Machine-learning estimates, not calculations

α2-Ti3Al (0001)/orthorhombic Zr3AlN (001) / ML-predicted r²SCAN+rVV10 / interface separation energy: 3.36 J m-2
cubic FeCo (110)/D0a TaNi3 (001) / ML-predicted r²SCAN+rVV10 / interface separation energy: 4.5 J m-2
tetragonal Ti5Se4 (110)/bcc K (110) / ML-predicted r²SCAN+rVV10 / interface separation energy: 0.55 J m-2
cubic SrF2 (111)/rhombohedral SmSI (0001) / ML-predicted r²SCAN+rVV10 / interface separation energy: 0.21 J m-2
Ce(001) on MgB2(10−11) (aluminium diboride structure) / ML-predicted r²SCAN+rVV10 (remark: this method has passed no lab check, and failed one on pairs that react) / work of interfacial separation per unit area: 2.71 J m-2
bcc W (100)/C15 ZrW2 (111) / ML-predicted r²SCAN+rVV10 / interface separation energy: 5.74 J m-2
hexagonal MoC (10-10)/half-Heusler TmNiSb (110) / ML-predicted r²SCAN+rVV10 (remark: this method failed a lab check: work of separation) / interface separation energy: 3.02 J m-2
cubic SrPd2 (100)/tetragonal TiGa3 (001) / ML-predicted r²SCAN+rVV10 / interface separation energy: 2.86 J m-2
P-31c Ti6O(10-10) on Fm-3m Au(111) / ML-predicted r²SCAN+rVV10 / interface separation energy: 4.15 J m-2
monoclinic ZrTe3 (001)/tetragonal BaMoO4 (001) / ML-predicted r²SCAN+rVV10 (remark: this method failed a lab check: work of separation) / interface separation energy: 0.29 J m-2
Be (0001) on top of Na2O (110) (antifluorite type) / ML-predicted r²SCAN+rVV10 (remark: this method failed a lab check: a work of adhesion's change between two substrates) / work of interfacial separation per unit area: 1.44 J m-2
6H SiC(0001)A on P-3m1 HfS2(0001) / ML-predicted r²SCAN+rVV10 / interface separation energy: 0.68 J m-2